Surrogate-model predictions

WZr₁₅O₃₂ [I4̄2m, tetragonal]
functional: ML-DFT (r2SCAN)
rigidity modulus: 62 GPa

Mg₃SrCaF₁₀ [P2₁/c, monoclinic]
functional: ML-DFT (r2SCAN)
enthalpy of formation: -3.9 eV atom⁻¹

Ra₇TiB₆O₁₈ [R3̄, rhombohedral]
functional: ML-DFT (r2SCAN)
mh: 9 mₑ

Fe4Te3OsSeS4 [P-1]
functional: ML-r²SCAN+D4
enthalpy of formation: -0.3 eV atom⁻¹

amorphous Zn₀.₄₆Ga₀.₄₁W₀.₁₃Ox
functional: ML-r²SCAN+rVV10
remark: a learned potential made the glass
mass density: 5.7 g/cc

amorphous Ta₀.₃₆Al₀.₃₄Si₀.₃Ox
functional: ML-DFT (r2SCAN)
remark: a learned potential made the glass
form. energy: -3.0 eV atom⁻¹

Heusler InMnAu₂, (211) slab
functional: ML-DFT (r2SCAN)
surface formation energy: 1.0 J/m²

Al₄PtDySi₂ [P4/mmm, tetragonal], (001) slab
functional: ML-DFT (r2SCAN)
workfunction: 3.3 eV

AuLa₂As₂O [C2/m, monoclinic]
functional: ML-DFT (r2SCAN)
estimated bandgap: 0.0 eV

Im-3m W(111) on P-3m1 Ge2As2Te5(0001)
functional: ML-r²SCAN+rVV10
remark: this method failed a lab check
work of separation W_sep: 2.6 J/m²

film of V(110) on CaTiO₃(001) (orthorhombic perovskite structure)
functional: ML-r²SCAN+rVV10 with HSE06 band edges
n-type Schottky barrier height: 0.0 eV

Cd₂S₃ [P2₁/c, monoclinic]
functional: ML-DFT (r2SCAN)
electronic contribution to the dielectric constant from r2SCAN: 6.7